# Output of a DFT surrogate for real and hypothetical materials (not simulated directly)

La6Pt3P2O (No. 12) was studied in ML-r2SCAN+rVV10, where its unscreened free-electron (Drude) plasma energy equals 2.1 eV. Within ML-r2SCAN+rVV10, YScSb (P4/nmm) is found to have an unscreened free-electron (Drude) plasma energy of 2.8 eV. Within ML-DFT (r2SCAN), Sr2MgV7Ga2Au (No. 12) is found to have an unscreened free-electron (Drude) plasma energy of 2.1 eV. Within ML-DFT (r2SCAN), Ba2Ni3Sn3Pd5 (P-4m2) is found to have an unscreened free-electron (Drude) plasma energy of 3.5 eV. Within ML-DFT (r2SCAN), Ba3Pt7Ga2 (No. 166) is found to have an unscreened free-electron (Drude) plasma energy of 3.2 eV. Ca8Zn11Pt3 (No. 8) was studied in ML-DFT (r2SCAN), where its unscreened free-electron (Drude) plasma energy equals 3.6 eV. Within ML-DFT (r2SCAN), Ti18Zn15IrPd2 (No. 1) is found to have an unscreened free-electron (Drude) plasma energy of 1.5 eV. Within ML-DFT (r2SCAN), Sr6Cr3Si2N10 (I-4) is found to have an unscreened free-electron (Drude) plasma energy of 1.0 eV. Within ML-DFT (r2SCAN), Sc3Pt4Sn (No. 123) is found to have an unscreened free-electron (Drude) plasma energy of 5.3 eV. HfNb2Au6 (No. 166) was studied in ML-DFT (r2SCAN), where its unscreened free-electron (Drude) plasma energy equals 3.4 eV. Within ML-DFT (r2SCAN), Pt8Ge (No. 71) is found to have an unscreened free-electron (Drude) plasma energy of 5.1 eV. La2NiZn3As4 (No. 115) was studied in ML-DFT (r2SCAN), where its unscreened free-electron (Drude) plasma energy equals 3.5 eV. Within ML-r2SCAN+rVV10, PdHfSe4 (P2/m) is found to have an unscreened free-electron (Drude) plasma energy of 1.5 eV. SbTi12 (No. 31) was studied in ML-DFT (r2SCAN), where its unscreened free-electron (Drude) plasma energy equals 1.7 eV. InFeSnPd5 (P-1) was studied in ML-DFT (r2SCAN), where its unscreened free-electron (Drude) plasma energy equals 4.0 eV. ScTaCrMn (No. 1) was studied in ML-DFT (r2SCAN), where its unscreened free-electron (Drude) plasma energy equals 2.1 eV.